Surrogate-model predictions

* Ti3AlN(100)/MgTa2O6(100) junction: ML-r2SCAN+rVV10 (remark: this method failed a lab check: work of separation) interfacial work of separation 1.5 J/m2
* ScPtSb(110)/ZnF2(100) junction: ML-r2SCAN+rVV10 interfacial work of separation 1.4 J/m2
* Sr2NI(10-14)/KCl(110) junction: ML-r2SCAN+rVV10 interfacial work of separation 0.4 J/m2
* CoSi(100)/Ni2Si(001) junction: ML-r2SCAN+rVV10 interfacial work of separation 3.6 J/m2
* Dy(10-10)/hexagonal GaN(10-10) junction: ML-r2SCAN+rVV10 (remark: this method failed a lab check: work of separation) interfacial work of separation 3 J/m2
* Mo2B(001)/ZrPtGe(100) junction: ML-r2SCAN+rVV10 interfacial work of separation 4 J/m2
* P63/mmc Ru(10-10) on P6/mmm NbAu2(11-20): ML-r2SCAN+rVV10 interfacial work of separation 4.9 J/m2
* Ru2Si(010)/Cu2O(110) junction: ML-r2SCAN+rVV10 (remark: this method failed a lab check: work of separation) interfacial work of separation 2.3 J/m2
* Im-3m Fe(110) on P4mm BaTiO3(100): ML-r2SCAN+rVV10 (remark: this method failed a lab check: work of separation) interfacial work of separation 2.1 J/m2
* PtSn(10-10)/ScAuSn(110) junction: ML-r2SCAN+rVV10 (remark: this method failed a lab check: work of separation) interfacial work of separation 1.9 J/m2
* P6/mmm TaB2(10-12) on Pm-3m Na3OCl(100): ML-r2SCAN+rVV10 (remark: this method failed a lab check: work of separation) interfacial work of separation 1.9 J/m2
* ScGe(111)/YCu5(10-10) junction: ML-r2SCAN+rVV10 interfacial work of separation 2.3 J/m2
* LaCuO2(01-12)/CsN3(112) junction: ML-r2SCAN+rVV10 interfacial work of separation 0.7 J/m2
* CuAu(101) on B-ended ZrB2(0001) (aluminium diboride structure): ML-r2SCAN+rVV10 (remark: this method has passed no lab check, and failed one on pairs that react) interfacial work of separation 3.4 J/m2
* Ta2GaC(0001)/Rh(111) junction: ML-r2SCAN+rVV10 interfacial work of separation 6.3 J/m2
* Fm-3m Co2FeAl(100) on Fd-3m Co3O4(100): ML-r2SCAN+rVV10 (remark: this method failed a lab check: work of separation) interfacial work of separation 3.3 J/m2
* orthorhombic CaSnO3(001)/SrF2(110) junction: ML-r2SCAN+rVV10 interfacial work of separation 1 J/m2
* Zr3Te(110)/Hf5Ge3(10-10) junction: ML-r2SCAN+rVV10 interfacial work of separation 3.8 J/m2
* CsCl(110)/SrMg2Bi2(0001) junction: ML-r2SCAN+rVV10 interfacial work of separation 0.5 J/m2
* Mg(0001) on a LaScO3(010) substrate: ML-r2SCAN+rVV10 (remark: this method failed a lab check: a work of adhesion's change between two substrates) interfacial work of separation 1.5 J/m2
* Re(10-11)/RbAu(110) junction: ML-r2SCAN+rVV10 (remark: this method failed a lab check: work of separation) interfacial work of separation 1.7 J/m2
* LuMg(111)/TaN(10-10) (P-62m) junction: ML-r2SCAN+rVV10 interfacial work of separation 3.8 J/m2
* Ti3Al(0001)/NbTe2(20-1) junction: ML-r2SCAN+rVV10 interfacial work of separation 1.8 J/m2
* Fm-3m Au(110) on Fm-3m HfN(100): ML-r2SCAN+rVV10 interfacial work of separation 2.4 J/m2